Predictions of a model fitted to DFT for real and hypothetical materials

Formula; Method; Remark; Work of adhesion (Wad) [J/m2]
NbZrTe6 bilayer; ML-r²SCAN+rVV10; this method failed a lab check; 0.364